Ti2Ga3 on AlN(10-10)
functional: ML-r²SCAN with HSE06 band edges
remark: this method failed a lab check
Φ_Bn: 2.46 eV

Y2In/Ge(110) Schottky contact
functional: ML-r²SCAN with HSE06 band edges
remark: this method failed a lab check
Φ_Bn: 0.53 eV

Nb2AlC/H-terminated diamond(001) Schottky contact
functional: ML-r²SCAN with HSE06 band edges
remark: this method failed a lab check
Φ_Bn: 4.90 eV

CaAl2/CdSe(0001) Schottky contact
functional: ML-r²SCAN with HSE06 band edges
remark: this method failed a lab check
Φ_Bn: -0.63 eV

IrSi/AlGaN2(0001) Schottky contact
functional: ML-r²SCAN with HSE06 band edges
remark: this method failed a lab check
Φ_Bn: 1.75 eV

Au on AlN(0001)
functional: ML-r²SCAN with HSE06 band edges
remark: this method failed a lab check
Φ_Bn: 2.50 eV

Hf2Au on ZnO(000-1)
functional: ML-r²SCAN with HSE06 band edges
remark: this method failed a lab check
Φ_Bn: -0.11 eV

Nb3Ir/ZnO(000-1) Schottky contact
functional: ML-r²SCAN with HSE06 band edges
remark: this method failed a lab check
Φ_Bn: 0.21 eV

Zr/3C-SiC(001) Schottky contact
functional: ML-r²SCAN with HSE06 band edges
remark: this method failed a lab check
Φ_Bn: 0.30 eV

YRh2 on ZnO(0001)
functional: ML-r²SCAN with HSE06 band edges
remark: this method failed a lab check
Φ_Bn: -0.43 eV

MgAu on β-Ga2O3(-201)
functional: ML-r²SCAN with HSE06 band edges
remark: this method failed a lab check
Φ_Bn: -0.12 eV

YNi3/SiGe(001) Schottky contact
functional: ML-r²SCAN with HSE06 band edges
remark: this method failed a lab check
Φ_Bn: 0.42 eV

Hf2Si/GaP(001) Schottky contact
functional: ML-r²SCAN with HSE06 band edges
remark: this method failed a lab check
Φ_Bn: 1.02 eV

Re3B/AlGaN2(0001) Schottky contact
functional: ML-r²SCAN with HSE06 band edges
remark: this method failed a lab check
Φ_Bn: 1.71 eV

YPt3 on diamond(001)
functional: ML-r²SCAN with HSE06 band edges
remark: this method failed a lab check
Φ_Bn: 4.40 eV

HfNi2Ga/AlGaN2(000-1) Schottky contact
functional: ML-r²SCAN with HSE06 band edges
remark: this method failed a lab check
Φ_Bn: 2.08 eV

Yb3Ge5/H-terminated diamond(110) Schottky contact
functional: ML-r²SCAN with HSE06 band edges
remark: this method failed a lab check
Φ_Bn: 4.28 eV

In on O-terminated diamond(001)
functional: ML-r²SCAN with HSE06 band edges
remark: this method failed a lab check
Φ_Bn: 3.62 eV

Ni3Sb/AlN(0001) Schottky contact
functional: ML-r²SCAN with HSE06 band edges
remark: this method failed a lab check
Φ_Bn: 2.33 eV

Fe3Pt/ZnS(110) Schottky contact
functional: ML-r²SCAN with HSE06 band edges
remark: this method failed a lab check
Φ_Bn: 1.45 eV

Sc2Sb/H-terminated diamond(001) Schottky contact
functional: ML-r²SCAN with HSE06 band edges
remark: this method failed a lab check
Φ_Bn: 4.71 eV

AuIn2/c-BN(001) Schottky contact
functional: ML-r²SCAN with HSE06 band edges
remark: this method failed a lab check
Φ_Bn: 3.13 eV

YS on GaAs(001)
functional: ML-r²SCAN with HSE06 band edges
remark: this method failed a lab check
Φ_Bn: 0.80 eV

GdB2/ZnO(10-10) Schottky contact
functional: ML-r²SCAN with HSE06 band edges
remark: this method failed a lab check; 4f levels left out
Φ_Bn: -0.24 eV

Ti3AlC2/SiGe(001) Schottky contact
functional: ML-r²SCAN with HSE06 band edges
remark: this method failed a lab check
Φ_Bn: 0.55 eV

IrGa/InAlAs2(001) Schottky contact
functional: ML-r²SCAN with HSE06 band edges
remark: this method failed a lab check
Φ_Bn: 0.55 eV

NbAl3 on ZnTe(110)
functional: ML-r²SCAN with HSE06 band edges
remark: this method failed a lab check
Φ_Bn: 0.99 eV

LuSi/H-terminated diamond(111) Schottky contact
functional: ML-r²SCAN with HSE06 band edges
remark: this method failed a lab check
Φ_Bn: 4.17 eV

WNi4/BeTe(110) Schottky contact
functional: ML-r²SCAN with HSE06 band edges
remark: this method failed a lab check
Φ_Bn: 1.71 eV

Y3Ge5 on InP(110)
functional: ML-r²SCAN with HSE06 band edges
remark: this method failed a lab check
Φ_Bn: 0.15 eV

PdGa on SiGe(001)
functional: ML-r²SCAN with HSE06 band edges
remark: this method failed a lab check
Φ_Bn: 0.78 eV

Mg2Cu/AlN(000-1) Schottky contact
functional: ML-r²SCAN with HSE06 band edges
remark: this method failed a lab check
Φ_Bn: 2.01 eV